Surrogate-model predictions (not calculations):

When P6/mmm BaAg5(11-21) on R-3c Al2O3(0001) is calculated with ML-r2SCAN+rVV10 (remark: this method failed a lab check), the work of separation is 1.50 J/m².
We ran ML-r2SCAN+rVV10 on cubic cadmium sulfide (110)/InGaP<sub>2</sub>(001) [zincblende (100)], lattice match 4 (remark: this method failed a lab check) and found that its work of separation is 0.99 J/m².
We ran ML-r2SCAN+rVV10 on Fm-3m NaF(100) on C2/c Ta2O5(111) (remark: this method failed a lab check) and found that its work of separation is 0.64 J/m².
We ran ML-r2SCAN+rVV10 on PaIr<sub>3</sub>(100)/copper monotelluride (001), lattice match 2 (remark: this method failed a lab check) and found that its work of separation is 1.99 J/m².
When palladium sulfide (001)/strontium oxide (100), lattice match 2 is calculated with ML-r2SCAN+rVV10 (remark: this method failed a lab check), the work of separation is 0.94 J/m².
We ran ML-r2SCAN+rVV10 on Fm-3m PbS(100) on I4/mmm NbGa3(112), fit 2 (remark: this method failed a lab check) and found that its work of separation is 1.13 J/m².
We ran ML-r2SCAN+rVV10 on calcium sulfate (001)/cadmium fluoride (111) (remark: this method failed a lab check) and found that its work of separation is 0.60 J/m².
We ran ML-r2SCAN+rVV10 on zinc phosphide (100)/arsenic telluride (001) (remark: this method failed a lab check) and found that its work of separation is 0.58 J/m².
We ran ML-r2SCAN+rVV10 on lithium(110)/tin dioxide (110) (remark: this method failed a lab check) and found that its work of separation is 3.02 J/m².
When Ag<sub>3</sub>PSe<sub>4</sub>(010)/palladium monotelluride (0001) is calculated with ML-r2SCAN+rVV10 (remark: this method failed a lab check), the work of separation is 0.73 J/m².
When barium oxide (100)/SrGd<sub>2</sub>O<sub>4</sub>(100), lattice match 3 is calculated with ML-r2SCAN+rVV10 (remark: this method failed a lab check), the work of separation is 0.83 J/m².
We ran ML-r2SCAN+rVV10 on Pd<sub>5</sub>B<sub>2</sub>(100)/La<sub>4</sub>Ti<sub>3</sub>O<sub>12</sub>(0001) (remark: this method failed a lab check) and found that its work of separation is 1.40 J/m².
When yttrium oxyorthogermanate (110)/spinel magnesium chromite (100) is calculated with ML-r2SCAN+rVV10 (remark: this method failed a lab check), the work of separation is 2.46 J/m².
We ran ML-r2SCAN+rVV10 on Fd-3m NdMg2(111) on I4/mcm Nb5Si3(100) (remark: this method failed a lab check) and found that its work of separation is 2.80 J/m².
When silver indium selenide (101)/La<sub>10</sub>Si<sub>8</sub>O<sub>3</sub>(10-10) is calculated with ML-r2SCAN+rVV10 (remark: this method failed a lab check), the work of separation is 1.68 J/m².
We ran ML-r2SCAN+rVV10 on diniobium carbide (201)/hexagonal silicon nitride (10-10), lattice match 2 (remark: this method failed a lab check) and found that its work of separation is 3.29 J/m².
When titanium(10-11)/titanium monosilicide (001) is calculated with ML-r2SCAN+rVV10 (remark: this method failed a lab check), the work of separation is 3.97 J/m².
When tantalum nitride (10-11) [P-6m2]/Ti<sub>6</sub>Ge<sub>5</sub>(010) is calculated with ML-r2SCAN+rVV10 (remark: this method failed a lab check), the work of separation is 3.87 J/m².
When barium trisulfide (101)/silicon(110) is calculated with ML-r2SCAN+rVV10 (remark: this method failed a lab check), the work of separation is 1.25 J/m².
We ran ML-r2SCAN+rVV10 on zirconium disulfide (0001)/hexagonal lanthanum(0001) (remark: this method failed a lab check) and found that its work of separation is 2.25 J/m².
We ran ML-r2SCAN+rVV10 on KDyS<sub>2</sub>(10-14)/magnesium fluoride (100) (remark: this method failed a lab check) and found that its work of separation is 0.52 J/m².
We ran ML-r2SCAN+rVV10 on tin(110)/HgCdTe<sub>2</sub>(100) [zincblende (110)] (remark: this method failed a lab check) and found that its work of separation is 0.64 J/m².
We ran ML-r2SCAN+rVV10 on tungsten carbide (10-10)/zirconium ditelluride (0001) (remark: this method failed a lab check) and found that its work of separation is 0.43 J/m².
We ran ML-r2SCAN+rVV10 on thallium indium disulfide (0001)/copper gallium diselenide (101) (remark: this method failed a lab check) and found that its work of separation is 0.31 J/m².
When MgAg(100)/tetragonal barium titanate (100) is calculated with ML-r2SCAN+rVV10 (remark: this method failed a lab check), the work of separation is 1.82 J/m².
We ran ML-r2SCAN+rVV10 on F-43m ZnTe(110) on Pm-3m Sr3BiN(110) (remark: this method failed a lab check) and found that its work of separation is 0.57 J/m².
When I4/mcm TiSb2(101) on Cmc21 Rb2S3(110) is calculated with ML-r2SCAN+rVV10 (remark: this method failed a lab check), the work of separation is 0.65 J/m².
When copper tantalum selenide (110)/iron platinum (100), lattice match 4 is calculated with ML-r2SCAN+rVV10 (remark: this method failed a lab check), the work of separation is 1.92 J/m².
When lead metaantimonate (11-20)/copper niobium sulfide (110), lattice match 2 is calculated with ML-r2SCAN+rVV10 (remark: this method failed a lab check), the work of separation is 0.92 J/m².
When cadmium(0001)/iron disulfide (100) is calculated with ML-r2SCAN+rVV10 (remark: this method failed a lab check), the work of separation is 0.88 J/m².
When cubic cadmium selenide (100)/lanthanum disilicate (100) is calculated with ML-r2SCAN+rVV10 (remark: this method failed a lab check), the work of separation is 0.80 J/m².
We ran ML-r2SCAN+rVV10 on beryllium telluride (110)/magnesium germanium phosphide (001), lattice match 2 (remark: this method failed a lab check) and found that its work of separation is 0.87 J/m².